Machine-learning estimates, not calculations

{"formula": "Hf0.5Zr0.5O2 in hafnia's polar orthorhombic form, with Hf and Zr in alternate (001) planes", "case": "Ga on O's site next to Si on Zr's site", "xc": "ML-predicted HSE06", "neutral binding energy [eV]": 2.04}
{"formula": "zinc-blende ZnSe", "sg": "F-43m", "case": "Ca occupying one Zn site as a nearest neighbour of Y at a site normally held by Zn", "xc": "surrogate HSE06", "binding energy when E_F lies at the valence band's top [eV]": 0.01}